Surrogate-model predictions for known or invented materials (not simulated directly):

a-HfSiO4 with a crystalline RuTa metal gate, interfacial oxygen 7 nm⁻² | ML-r²SCAN (remark: a learned potential made the glass; this method failed a lab check) | effective gate work function φm,eff: 4.90 eV
a-Al2O3 with a crystalline Hf3W metal gate | ML-r²SCAN (remark: a learned potential made the glass; this method failed a lab check) | effective gate work function φm,eff: 3.65 eV
PtMn3 on amorphous SiO2 | ML-r²SCAN (remark: a learned potential made the glass; this method failed a lab check) | effective gate work function φm,eff: 4.50 eV
crystalline CdTi on amorphous HfSiO4 with 2 O/nm² between them | ML-r²SCAN (remark: a learned potential made the glass; this method failed a lab check) | effective gate work function φm,eff: 4.03 eV
a-Al2O3 with a Ta3Nb metal gate | ML-r²SCAN (remark: a learned potential made the glass; this method failed a lab check) | effective gate work function φm,eff: 3.86 eV
a-ZrO2 with a crystalline Mo3Ni metal gate, interfacial oxygen 2 nm⁻² | ML-r²SCAN (remark: a learned potential made the glass; this method failed a lab check) | effective gate work function φm,eff: 4.13 eV
Ni3Au on amorphous ZrO2 | ML-r²SCAN (remark: a learned potential made the glass; this method failed a lab check) | effective gate work function φm,eff: 4.46 eV
Pb3Pt on amorphous HfO2 | ML-r²SCAN (remark: a learned potential made the glass; this method failed a lab check) | effective gate work function φm,eff: 4.15 eV
a-HfO2 with a Cd3Mg metal gate | ML-r²SCAN (remark: a learned potential made the glass; this method failed a lab check) | effective gate work function φm,eff: 3.46 eV
a-Al2O3 with a crystalline NbW metal gate, interfacial oxygen 2 nm⁻² | ML-r²SCAN (remark: a learned potential made the glass; this method failed a lab check) | effective gate work function φm,eff: 4.13 eV
a-ZrO2 with a W3Ag metal gate, interfacial oxygen 7 nm⁻² | ML-r²SCAN (remark: a learned potential made the glass; this method failed a lab check) | effective gate work function φm,eff: 4.63 eV
a-Al2O3 with a Pt3Ca metal gate | ML-r²SCAN (remark: a learned potential made the glass; this method failed a lab check) | effective gate work function φm,eff: 3.94 eV